Calculated results with some random noise added

With approximate HSE06, we obtain for Nb on Zr's site next to a vacancy of Zr in m-ZrO2 a location of ε(-3/-4) above the valence band edge of 4.49 eV.
Calculations on an interstitial N atom as a nearest neighbour of one As atom in place of a host N atom in hexagonal GaN with approximate HSE06 yield a stabilization energy of the pair in As_N(0) + N_i(+1) → As_N–N_i(+1) of -0.43 eV.
With approximate HSE06, we obtain for C on Si's site next to F on C's site in 4H-SiC (P63mc) a transition level for 0/-1 relative to the VBM of 2.43 eV.
Calculations on the Cd_In-Cd_In complex in zinc-blende InP with approximate HSE06 (remark: the host may rearrange around Cd_In–Cd_In(+1)) yield an energy released by the reaction Cd_In(-1) + Cd_In(-1) + 3 h⁺ → Cd_In–Cd_In(+1) of 0.16 eV.
With approximate r2SCAN, we obtain for interstitially diffusing Ta [+2] in Y2O3 (Ia-3) (bixbyite, unpaired electrons: 3) (remark: If the spin changes on the way, to 1 unpaired electrons, the barrier in r2SCAN could be as low as 2.12 eV; If the spin changes on the way, to 1 unpaired electrons, the barrier in HSE06 could be as low as 2.26 eV) a hopping barrier for long-range diffusion (in all three dimensions) of 2.33 eV.
Calculations on substitutional Cl on the O sublattice diffusing with a O vacancy in the +1 charge state in ZrSiO4 (I41/amd) (zircon-type) with approximate HSE06 (remark: At the highest saddle the closed shell isn't the lowest electronic state) yield a hopping barrier for long-range diffusion (in all three dimensions) of 4.7 eV.
Calculations on a nearest-neighbor pair of a vacancy on the O site and Al replacing a La atom in hexagonal La2O3 with approximate HSE06 yield a ε(+2/+1) referenced to the valence band edge of 3.92 eV.
Calculations on Ti substituting for Hf as a nearest neighbour of substitutional Ca on the Hf site in monoclinic HfO2 with approximate HSE06 (remark: the host may rearrange around Ca_Hf–Ti_Hf(+1); the host may rearrange around Ca_Hf–Ti_Hf(0)) yield a +1/0 charge-state transition energy above the VBM of -0.13 eV.
With approximate HSE06, we obtain for a vacant boron site in c-BN a ε(0/-1) above the valence band maximum of 2.06 eV.
Calculations on the interstitial Si atom in the 0 charge state in WSe2 (P63/mmc) (bulk 2H) with approximate r2SCAN yield a migration barrier (within the (0 0 1) plane) of 1.17 eV.
Calculations on a Sn atom occupying a Ga site next to a vacancy on the In site in InGaZnO4 (P2/m) (an ordered alloy) with approximate HSE06 (remark: Sn_Ga–v_In(+2) can rearrange into a lower defect; the host may rearrange around Sn_Ga–v_In(+2); a lower state of Sn_Ga–v_In(+2) may be missing; the host may rearrange around Sn_Ga–v_In(+1); Sn_Ga–v_In can rearrange into a lower defect) yield a transition level above valence band (+2/+1) of 0.81 eV.
Calculations on O at a N site in beta-Si3N4 with approximate HSE06 (remark: the host may rearrange around O_N(-1); the host may rearrange around O_N(-3); some electrons of O_N(-3) may be the host's own) yield a location of ε(-1/-3) above the valence band edge of 5.1 eV.
Calculations on Be on C's site next to Mg on C's site in C (Fd-3m) with approximate HSE06 yield a fixed-charge binding energy (q = +1) of 5.7 eV.
Calculations on interstitial Mo, q = +6 in rutile TiO2 with approximate r2SCAN (remark: r2SCAN's barrier changed by +0.97 eV from the smaller supercell to the larger, so it may not be converged in the cell's size) yield a migration enthalpy (along [1 -1 0]) of 1.14 eV.
Calculations on the C-on-O substitution in the first coordination shell of substitutional C on the O site in α-Al2O3 (R-3c) with approximate HSE06 (remark: C_O–C_O(-4) may not be converged; a level of C_O–C_O may be missing) yield an energy of the -2/-4 transition below the conduction band bottom of 2.45 eV.
Calculations on the He interstitial [0] in zinc-blende ZnSe with approximate HSE06 yield a hopping barrier for long-range diffusion (in all three dimensions) of 0.56 eV.